Surrogate-model predictions for materials that may not exist.

bilayer SbBiO4
functional: ML-r2SCAN+rVV10
remark: this method failed a lab check
interfacial work of separation: 0.481 J m⁻²

(110) La₃RhTe₃ surface [I4₁32]
functional: ML-r2SCAN+rVV10
ionization energy: 4.19 eV

Mo(110)/SnO2-terminated BaSnO₃(001) interface
functional: ML-r2SCAN+rVV10 with HSE06 band edges
φBn: -0.57 eV

CaMoBr6 [R-3], (10-14) surface, from the bulk band edges
functional: ML-r2SCAN+U
ionization energy: 6.87 eV

Ti3AuN [P31], (11-22) surface
functional: an ML model of the study of adsorption in HSE06 (starting from r2SCAN's structures)
CO adsorption energy (HSE06): -3.03 eV

AlNbReO₆ [Cmmm]
functional: ML-r2SCAN
estimated bandgap energy: 0.51 eV

TiMnP4O14 [Pbca]
functional: ML-r2SCAN+U+rVV10
remark: without LO-TO splitting
top zone-centre optical mode: 1308 cm⁻¹

ZrIn₂Cu₉S₁₂ [P4mm]
functional: ML-r2SCAN
plasma frequency: 1.69 eV